Estimated by a model fitted to DFT

* cubic Co$_2$MnSi(110)/tetragonal ZnSnP$_2$(100) stack: ML-predicted r2SCAN+rVV10 (remark: this method failed a lab check: work of separation) work of separation W$_{sep}$ 2.03 J/m²
* orthorhombic NiGe(101)/rhombohedral CdCl$_2$(0001) stack: ML-predicted r2SCAN+rVV10 (remark: this method failed a lab check: work of separation) work of separation W$_{sep}$ 0.24 J/m²
* I4/mmm In(101) on I4/mcm Co2B(211): ML-predicted r2SCAN+rVV10 work of separation W$_{sep}$ 2.41 J/m²
* orthorhombic AuSn$_4$(001)/tetragonal SnO$_2$(101) stack: ML-predicted r2SCAN+rVV10 (remark: this method failed a lab check: work of separation) work of separation W$_{sep}$ 1.12 J/m²
* cubic Fe(110)/hexagonal NbSi$_2$(0001) stack: ML-predicted r2SCAN+rVV10 work of separation W$_{sep}$ 4.94 J/m²
* fluorite-type PtIn$_2$(110)/CrB-type NiB(010) stack: ML-predicted r2SCAN+rVV10 work of separation W$_{sep}$ 2.22 J/m²
* tetragonal ZrO$_2$(001)/orthorhombic SrCO$_3$(101) stack: ML-predicted r2SCAN+rVV10 work of separation W$_{sep}$ 0.9 J/m²
* δ-Ni$_2$Si(101)/TiSi$_2$(111) [Fddd] stack: ML-predicted r2SCAN+rVV10 work of separation W$_{sep}$ 3.51 J/m²
* tetragonal Mo$_5$Ge$_3$(110)/cubic V$_3$Sb(110) stack: ML-predicted r2SCAN+rVV10 work of separation W$_{sep}$ 5.29 J/m²
* tetragonal VNi$_3$(101)/marcasite-type OsSb$_2$(010) stack: ML-predicted r2SCAN+rVV10 (remark: this method failed a lab check: work of separation) work of separation W$_{sep}$ 3.15 J/m²
* orthorhombic Nb$_2$B$_3$(010)/trigonal PtSe$_2$(0001) stack: ML-predicted r2SCAN+rVV10 work of separation W$_{sep}$ 2.09 J/m²
* P63/mmc Ta2GaC(0001) on I4/mcm TiSb2(101): ML-predicted r2SCAN+rVV10 work of separation W$_{sep}$ 3.5 J/m²
* cubic TiW(111) [bcc (111)]/cubic Co$_2$MnSi(110) stack: ML-predicted r2SCAN+rVV10 work of separation W$_{sep}$ 4.08 J/m²
* NaTl-type LiGa(100)/cubic LaPd$_3$(111) stack: ML-predicted r2SCAN+rVV10 work of separation W$_{sep}$ 2.02 J/m²
* R-3m Sr2NI(10-14) on Fm-3m NaBr(110): ML-predicted r2SCAN+rVV10 work of separation W$_{sep}$ 0.47 J/m²
* tetragonal Co$_2$B(101)/fcc Au(100) stack: ML-predicted r2SCAN+rVV10 work of separation W$_{sep}$ 3.14 J/m²
* P63/mmc Ru(0001) on R-3m RbLuS2(0001): ML-predicted r2SCAN+rVV10 (remark: this method failed a lab check: work of separation) work of separation W$_{sep}$ 0.43 J/m²
* P4/nmm NdOCl(001) on Pnma Sb2Se3(101): ML-predicted r2SCAN+rVV10 work of separation W$_{sep}$ 0.27 J/m²
* I4/mmm Ca4Sb2O(001) on F-43m GaN(100): ML-predicted r2SCAN+rVV10 work of separation W$_{sep}$ 2.78 J/m²
* hexagonal Al$_5$C$_3$N(0001)/tetragonal LaOF(001) stack: ML-predicted r2SCAN+rVV10 work of separation W$_{sep}$ 1.15 J/m²
* cubic C(100)/tetragonal Ba$_2$ZrO$_4$(001) stack: ML-predicted r2SCAN+rVV10 work of separation W$_{sep}$ 0.62 J/m²
* tetragonal MnPd(001)/B2 VTc(100) stack: ML-predicted r2SCAN+rVV10 work of separation W$_{sep}$ 4.78 J/m²
* Pm-3m VRh3(111) on P63/mmc BaAgP(0001): ML-predicted r2SCAN+rVV10 (remark: this method failed a lab check: work of separation) work of separation W$_{sep}$ 1.03 J/m²
* fcc Co(111)/cubic LuMg(100) stack: ML-predicted r2SCAN+rVV10 work of separation W$_{sep}$ 3.48 J/m²